Machine-learning estimates, not calculations

Crystal & Theory & Remark & Work of separation [J m-2] \\
\hline
film of In (101) [I4/mmm] on Nb$_3$Au (100) [Pm$\bar{3}$n] & ML-predicted r2SCAN+rVV10 & - & 2.6 \\
film of VTc (110) [Pm$\bar{3}$m] on InAs (110) [F$\bar{4}$3m] & ML-predicted r2SCAN+rVV10 & this method failed a lab check: work of separation & 2.6 \\
Be (0001) on a N-terminated ε-Fe2N-structured Ta$_2$N (11$\bar{2}$1) substrate & ML-predicted r2SCAN+rVV10 & this method has passed no lab check, and failed one on pairs that react & 2.7 \\
film of LiPd (10$\bar{1}$0) [P$\bar{6}$m2] on NbO (100) [Pm$\bar{3}$m] & ML-predicted r2SCAN+rVV10 & - & 3.5 \\
film of Ag (111) [Fm$\bar{3}$m] on TiTe$_2$ (0001) [P$\bar{3}$m1] & ML-predicted r2SCAN+rVV10 & - & 1 \\
film of Rb$_2$Te (110) [Fm$\bar{3}$m] on CuInO$_2$ (01$\bar{1}$2) [R$\bar{3}$m] & ML-predicted r2SCAN+rVV10 & - & 0.8 \\
film of NaInS$_2$ (10$\bar{1}$4) [R$\bar{3}$m] on ZnSe (110) [F$\bar{4}$3m] & ML-predicted r2SCAN+rVV10 & - & 0.5 \\
Pt$_3$Sn (111) on a rock salt-structured NbN (001) substrate & ML-predicted r2SCAN+rVV10 & this method has passed no lab check, and failed one on pairs that react & 2.4 \\
film of PtTe$_2$ (0001) [P$\bar{3}$m1] on Pt (111) [Fm$\bar{3}$m] & ML-predicted r2SCAN+rVV10 & - & 2 \\
film of CdSe (110) [F$\bar{4}$3m] on YF$_3$ (010) [Pnma] & ML-predicted r2SCAN+rVV10 & - & 0.4 \\
film of Cs$_2$PbCl$_6$ (100) [Fm$\bar{3}$m] on CaTe (100) [Fm$\bar{3}$m] & ML-predicted r2SCAN+rVV10 & - & 0.2 \\
film of ScSb (100) [Fm$\bar{3}$m] on Co$_2$AlSi$_2$ (01$\bar{1}$1) [P$\bar{3}$m1] & ML-predicted r2SCAN+rVV10 & - & 1.6 \\
film of Sr$_2$Ru$_3$O$_{10}$ (100) [C2/m] on MnPt (101) [P4/mmm] & ML-predicted r2SCAN+rVV10 & - & 2.2 \\
NiAl (110) on a rhombohedral trifluoride-structured AlF$_3$ (01$\bar{1}$2) substrate & ML-predicted r2SCAN+rVV10 & this method failed a lab check: a work of adhesion's change between two substrates & 0.4 \\
Pm-3n Nb3Pt(110) on P4/nmm Ba2OTe(001) & ML-predicted r2SCAN+rVV10 & this method failed a lab check: work of separation & 1.1 \\
P42/mnm TaO2(100) on Cmcm YSi(001) & ML-predicted r2SCAN+rVV10 & - & 1.5 \\